Machine-learning estimates, not calculations

Q: What does surrogate r2SCAN+rVV10 give for P-6m2 WC(10-10) on F-43m SiGe(110) (remark: this method failed a lab check: work of separation)?
A: The work of interfacial separation is 2.89 J m-2.

Task: estimate the surrogate r2SCAN+rVV10 result for orthorhombic LaGaO₃ (110) covered by cubic SrTl (111) (remark: this method failed a lab check: work of separation).
Answer: work of interfacial separation 1.27 J m-2

Task: estimate the surrogate r2SCAN+rVV10 result for P42/nmc ZrO2(001) on P-1 CaGe2O5(10-1).
Answer: work of interfacial separation 1.98 J m-2

Q: What does surrogate r2SCAN+rVV10 give for WC-type MoP (101̄1) covered by fcc Cu (111)?
A: The work of interfacial separation is 3.32 J m-2.

Task: estimate the surrogate r2SCAN+rVV10 result for tetragonal Nb₅Te₄ (110) covered by monoclinic HfTe₃ (001).
Answer: work of interfacial separation 0.41 J m-2

Q: What does surrogate r2SCAN+rVV10 give for I4/mmm Pa(101) on Fm-3m PbSe(100) (remark: this method failed a lab check: work of separation)?
A: The work of interfacial separation is 2.29 J m-2.

Q: What does surrogate r2SCAN+rVV10 give for Pd(111) on TiSi(210) (FeB structure) (remark: this method has passed no lab check, and failed one on pairs that react)?
A: The work of separation (WoS) is 4.13 J m-2.

Task: estimate the surrogate r2SCAN+rVV10 result for hexagonal Cr₂AlC (101̄0) covered by hexagonal Hf₃Al₃C₅ (0001).
Answer: work of interfacial separation 2.08 J m-2

Task: estimate the surrogate r2SCAN+rVV10 result for rhombohedral RbDyS₂ (101̄1) covered by orthorhombic MgSiN₂ (100).
Answer: work of interfacial separation 0.87 J m-2

Task: estimate the surrogate r2SCAN+rVV10 result for hexagonal InN (112̄0) covered by hexagonal TaB₂ (101̄1) (remark: this method failed a lab check: work of separation).
Answer: work of interfacial separation 1.78 J m-2

Q: What does surrogate r2SCAN+rVV10 give for orthorhombic Al₄CO₄ (010) covered by monoclinic TaSb₂ (201̄) (remark: this method failed a lab check: work of separation)?
A: The work of interfacial separation is 0.69 J m-2.

Task: estimate the surrogate r2SCAN+rVV10 result for Fm-3m PaN(100) on Fd-3m ScNi2(100).
Answer: work of interfacial separation 3.37 J m-2

Q: What does surrogate r2SCAN+rVV10 give for B2 VTc (111) covered by cubic PdCu₃ (110)?
A: The work of interfacial separation is 4.37 J m-2.

Q: What does surrogate r2SCAN+rVV10 give for P21/c TaON(100) on C2/c ZnSiO3(110)?
A: The work of interfacial separation is 1.3 J m-2.

Task: estimate the surrogate r2SCAN+rVV10 result for orthorhombic Bi₂S₃ (100) covered by α-Ti₃SiC₂ (0001) (remark: this method failed a lab check: work of separation).
Answer: work of interfacial separation 3.14 J m-2

Q: What does surrogate r2SCAN+rVV10 give for orthorhombic Ir₂Si (001) covered by monoclinic TiO (201̄)?
A: The work of interfacial separation is 3.39 J m-2.

Q: What does surrogate r2SCAN+rVV10 give for Rh (111) on LaInO₃ (100) (remark: this method failed a lab check: a work of adhesion's change between two substrates)?
A: The work of separation (WoS) is 1.87 J m-2.

Q: What does surrogate r2SCAN+rVV10 give for NiAl (110) on MoO₂ (100) (remark: this method has passed no lab check, and failed one on pairs that react)?
A: The work of separation (WoS) is 1.81 J m-2.

Q: What does surrogate r2SCAN+rVV10 give for I4/mmm In(101) on Fm-3m NbC(100)?
A: The work of interfacial separation is 1.12 J m-2.

Task: estimate the surrogate r2SCAN+rVV10 result for Fm-3m K2S(110) on P21/m ZrSe3(001).
Answer: work of interfacial separation 0.35 J m-2

Task: estimate the surrogate r2SCAN+rVV10 result for Nb (110) on Mo₂C (110) (remark: this method has passed no lab check, and failed one on pairs that react).
Answer: work of separation (WoS) 4.52 J m-2

Task: estimate the surrogate r2SCAN+rVV10 result for hexagonal Ru (0001) covered by rhombohedral MoB₂ (011̄2).
Answer: work of interfacial separation 4.15 J m-2

Task: estimate the surrogate r2SCAN+rVV10 result for hexagonal WC (101̄0) covered by AlB2-type YSi₂ (112̄0).
Answer: work of interfacial separation 2.61 J m-2

Task: estimate the surrogate r2SCAN+rVV10 result for CoAl (110) on YPO₄ (100) (remark: this method failed a lab check: a work of adhesion's change between two substrates).
Answer: work of separation (WoS) 0.77 J m-2

Q: What does surrogate r2SCAN+rVV10 give for δ-Ni₂Si (001) covered by orthorhombic Cr₃C₂ (001)?
A: The work of interfacial separation is 4.29 J m-2.

Task: estimate the surrogate r2SCAN+rVV10 result for orthorhombic Gd₃GaO₆ (110) covered by monoclinic HfSe₃ (001).
Answer: work of interfacial separation 0.58 J m-2

Q: What does surrogate r2SCAN+rVV10 give for Be (0001) on polar orthorhombic hafnia-structured HfO₂ (110) (remark: this method failed a lab check: a work of adhesion's change between two substrates)?
A: The work of separation (WoS) is 1.57 J m-2.

Task: estimate the surrogate r2SCAN+rVV10 result for tetragonal WB (112) covered by tetragonal W₂B (001).
Answer: work of interfacial separation 5.63 J m-2

Task: estimate the surrogate r2SCAN+rVV10 result for rock-salt LiI (111) covered by orthorhombic Hf₃AlN (001) (remark: this method failed a lab check: work of separation).
Answer: work of interfacial separation 0.88 J m-2

Q: What does surrogate r2SCAN+rVV10 give for cubic BaZrO₃ (100) covered by tetragonal PbTiO₃ (210)?
A: The work of interfacial separation is 1.79 J m-2.

Q: What does surrogate r2SCAN+rVV10 give for Cr (110) on diamond-structured C (110) (remark: this method failed its lab check)?
A: The work of separation (WoS) is 5.85 J m-2.

Q: What does surrogate r2SCAN+rVV10 give for orthorhombic Ru₅Si₃ (110) covered by hexagonal Ta₄AlC₃ (0001)?
A: The work of interfacial separation is 5.27 J m-2.